Formula	Space group	Case	Theory	Remark	Result
orthorhombic Ho₃O₇Re	#20	-	ML-r²SCAN	-	hole mass 2.97 m_e
trigonal Al₂HfMg₂Y	#164	-	ML-r²SCAN	-	shear modulus 52 GPa
a-SiO₂/(Ba,In)Ox/a-HfO₂ (Ba:In = 50:50 in the interlayer)	-	-	ML-r²SCAN	a learned potential made the glass; this method failed a lab check; the HfO2 is largely crystalline	threshold shift -0.909 V
a-Y₀.₈Sc₀.₂O₁.₇₁Sr₀.₁₉–4H-SiC interface	-	-	ML-r2SCAN with hybrid band edges	a learned potential made the glass; this method failed a lab check	electron barrier 0.00 eV
In0.5Ga0.5P/Al0.6875Ga0.3125As0.125P0.875 on GaAs0.3125P0.6875(001)	-	-	ML-HSE06 with spin–orbit coupling	this method failed a lab check	hole barrier from the first layer into the second 0.45 eV
Ti2Cu3Al	P63/mmc	Al and Cu on each other's sites, charge: 0	ML-r²SCAN	-	energy to exchange two nearby atoms 0.35 eV
Mg3Al3SbSi2O14	P321	-	ML-r²SCAN	-	static permittivity 8.7
orthorhombic B₃MgV	#63	-	ML-r²SCAN	-	estimated band gap 0.00 eV
I-42d AgGaSe2(103) on I41/amd YPO4(100)	-	-	ML-r2SCAN+rVV10	this method failed a lab check	work of separation 0.61 J/m²
bilayer KC2H3O3	-	-	ML-r2SCAN+rVV10	this method failed a lab check	work of separation 0.223 J/m²
amorphous (SiO₂)₀.₄₆₁(GeO₂)₀.₄₁₆(Nb₂O₅)₀.₁₂₄	-	-	ML-r2SCAN+rVV10	a learned potential made the glass	Young's modulus 52.6 GPa
(11-1) monoclinic Au₂B₂S₃Se surface	#5	from the bulk band edges	ML-HSE	-	ionization potential 5.88 eV
(10-12) trigonal InNbO₆Ti surface	#163	-	ML-r2SCAN+rVV10	-	surface energy 1.18 J/m²
CuAuSi	Fmmm	-	ML-r²SCAN	-	energy of formation 0.04 eV per atom
cubic LuRh₂ (110) grown on monoclinic La₂Si₂O₇ (011)	-	-	ML-r2SCAN+rVV10	this method failed a lab check	work of separation 1.72 J/m²
cubic GeLi₂Rh	#216	-	ML-r²SCAN	-	shear modulus 43.0 GPa
Hg₀.₀₆₂₅Mg₀.₉₃₇₅Se/Hg₀.₅₆₂₅Zn₀.₄₃₇₅S₀.₈₁₂₅Te₀.₁₈₇₅ interface on InP(001)	-	-	ML-HSE06 with spin–orbit coupling	this method failed a lab check	hole barrier from the first layer into the second -0.89 eV
W (110)–YOF (0001) interface	-	-	ML-r2SCAN+rVV10 with HSE06 band edges	-	electron barrier 2.77 eV
SrZn15S16	Pc	Sr and S on each other's sites, charge: 0	ML-r2SCAN+rVV10	-	energy to exchange two nearby atoms 6.76 eV
BaInNb2O6	P4/mmm	-	ML-r²SCAN	-	shear modulus 95 GPa
tetragonal Cl₄Li₂Sr	#122	-	ML-r²SCAN	-	estimated band gap 6.37 eV
(331) cubic IrO₆Sr₂ surface	#225	-	ML-r²SCAN	-	surface energy 0.47 J/m²
(001) monoclinic InSSb surface	#12	-	an ML model of the study of adsorption in HSE06 (starting from r2SCAN's structures)	-	adsorption energy of F by HSE06 0.74 eV
In₀.₁₂₅Al₀.₂₅Ga₀.₆₂₅Sb/InAs interface on AlSb(001)	-	-	ML-HSE06 with spin–orbit coupling	this method failed a lab check	hole barrier from the first layer into the second 0.44 eV
amorphous Si₀.₅Al₀.₄₅Y₀.₀₅O₁.₂₇₃N₀.₃₁₈	-	-	ML-r²SCAN	a learned potential made the glass	formation energy -2.62 eV/atom
trigonal NiO₃Sr₂	#164	scandium on the strontium site	ML-r2SCAN with HSE06 band edges	further charges may be stable	transition level above valence band (+1/0) 3.16 eV
BeSnAs2	I-42d	(110) surface	ML-r²SCAN	-	ionization potential 5.21 eV
orthorhombic Ca₂₃Hf₄MnO₃₂	#65	-	ML-HSE	-	estimated band gap 4.20 eV
amorphous (HfO₂)₀.₉₅₃(Nb₂O₅)₀.₀₄₇	-	-	ML-r²SCAN	a learned potential made the glass	static dielectric constant 19.8
orthorhombic FeS₄Zn₃	#31	migration of the zinc vacancy, ion charge: 2, path: the easiest	ML-HSE06 on a learned potential's paths	-	migration barrier 1.07 eV
monoclinic LaMgO₆RuSr	#7	-	ML-r2SCAN+rVV10	-	energy of formation -2.75 eV per atom
β-Al₁.₂₅In₀.₅Ga₀.₂₅O₃/β-Al₀.₇₅Ga₁.₂₅O₃ interface on β-Al₀.₂₅Ga₁.₇₅O₃(010)	-	-	an ML model of a dielectric-dependent hybrid with spin–orbit coupling	this method failed a lab check	electron barrier from the first layer into the second 0.42 eV